Output of a DFT surrogate for possibly hypothetical materials (not first-principles results):

We ran ML-r2SCAN on the a-HfO2–crystalline RuIr interface (remark: a learned potential made the glass) and found that its unrelaxed work of separation is 1.53 J/m².

When the a-HfSiO4–MoTi interface is calculated with ML-r2SCAN (remark: a learned potential made the glass), the unrelaxed work of separation is 2.59 J/m².

We ran ML-r2SCAN on AlSi on amorphous HfO2 with 2 O/nm² between them (remark: a learned potential made the glass) and found that its unrelaxed work of separation is 2.97 J/m².

When Ni3Hf on amorphous Al2O3 is calculated with ML-r2SCAN (remark: a learned potential made the glass), the unrelaxed work of separation is 2.12 J/m².

We ran ML-r2SCAN on crystalline Hf3TaN4 on amorphous ZrO2 (remark: a learned potential made the glass) and found that its unrelaxed work of separation is 1.61 J/m².

When FeNi3 on amorphous ZrO2 is calculated with ML-r2SCAN (remark: a learned potential made the glass), the unrelaxed work of separation is 1.90 J/m².

When the a-HfO2–Pt3Mo interface is calculated with ML-r2SCAN (remark: a learned potential made the glass), the unrelaxed work of separation is 2.00 J/m².

When the a-ZrO2–CaNi interface is calculated with ML-r2SCAN (remark: a learned potential made the glass), the unrelaxed work of separation is 2.80 J/m².

When the a-Al2O3–crystalline NiV interface is calculated with ML-r2SCAN (remark: a learned potential made the glass), the unrelaxed work of separation is 2.89 J/m².

When the a-SiO2–AlIn interface is calculated with ML-r2SCAN (remark: a learned potential made the glass), the unrelaxed work of separation is 0.29 J/m².

We ran ML-r2SCAN on the a-ZrO2–crystalline IrNb interface, with 2 O/nm² at the interface (remark: a learned potential made the glass) and found that its unrelaxed work of separation is 4.20 J/m².

When crystalline NbTiV2 on amorphous ZrO2 with 2 O/nm² between them is calculated with ML-r2SCAN (remark: a learned potential made the glass), the unrelaxed work of separation is 4.04 J/m².

When the a-ZrO2–Sb3Sr interface is calculated with ML-r2SCAN (remark: a learned potential made the glass), the unrelaxed work of separation is 1.26 J/m².

When the a-ZrO2–crystalline MoAlN2 interface is calculated with ML-r2SCAN (remark: a learned potential made the glass), the unrelaxed work of separation is 2.81 J/m².

When the a-HfSiO4–Pd interface is calculated with ML-r2SCAN (remark: a learned potential made the glass), the unrelaxed work of separation is 0.70 J/m².

We ran ML-r2SCAN on the a-ZrO2–crystalline HfTiC2 interface (remark: a learned potential made the glass) and found that its unrelaxed work of separation is 2.05 J/m².

We ran ML-r2SCAN on AgSn on amorphous Al2O3 (remark: a learned potential made the glass) and found that its unrelaxed work of separation is 0.39 J/m².

When the a-HfO2–crystalline Rh3Pt interface, with 2 O/nm² at the interface is calculated with ML-r2SCAN (remark: a learned potential made the glass), the unrelaxed work of separation is 1.67 J/m².

When the a-Al2O3–AlIr interface, with 2 O/nm² at the interface is calculated with ML-r2SCAN (remark: a learned potential made the glass), the unrelaxed work of separation is 2.94 J/m².

We ran ML-r2SCAN on crystalline W3ZrN4 on amorphous HfO2 with 2 O/nm² between them (remark: a learned potential made the glass) and found that its unrelaxed work of separation is 2.54 J/m².

We ran ML-r2SCAN on the a-Al2O3–crystalline W3ZrC4 interface (remark: a learned potential made the glass) and found that its unrelaxed work of separation is 1.31 J/m².

We ran ML-r2SCAN on V3Cd on amorphous HfO2 (remark: a learned potential made the glass) and found that its unrelaxed work of separation is 1.57 J/m².

When the a-HfO2–CoW interface, with 4.5 O/nm² at the interface is calculated with ML-r2SCAN (remark: a learned potential made the glass), the unrelaxed work of separation is 2.90 J/m².

We ran ML-r2SCAN on the a-Al2O3–crystalline NbHfC2 interface (remark: a learned potential made the glass) and found that its unrelaxed work of separation is 1.36 J/m².

We ran ML-r2SCAN on the a-Al2O3–crystalline RuW interface (remark: a learned potential made the glass) and found that its unrelaxed work of separation is 2.39 J/m².

When crystalline Ni3TaN4 on amorphous Al2O3 is calculated with ML-r2SCAN (remark: a learned potential made the glass), the unrelaxed work of separation is 1.51 J/m².

When the a-ZrO2–MnSc interface, with 7 O/nm² at the interface is calculated with ML-r2SCAN (remark: a learned potential made the glass), the unrelaxed work of separation is 3.83 J/m².

We ran ML-r2SCAN on the a-ZrO2–Mo3Be interface (remark: a learned potential made the glass) and found that its unrelaxed work of separation is 2.97 J/m².

When the a-HfSiO4–V3Pt interface is calculated with ML-r2SCAN (remark: a learned potential made the glass), the unrelaxed work of separation is 1.90 J/m².

We ran ML-r2SCAN on BaHf on amorphous HfSiO4 with 7 O/nm² between them (remark: a learned potential made the glass) and found that its unrelaxed work of separation is 2.29 J/m².

When the a-Al2O3–InTc interface, with 2 O/nm² at the interface is calculated with ML-r2SCAN (remark: a learned potential made the glass), the unrelaxed work of separation is 1.24 J/m².

We ran ML-r2SCAN on AlTl on amorphous ZrO2 (remark: a learned potential made the glass) and found that its unrelaxed work of separation is 1.26 J/m².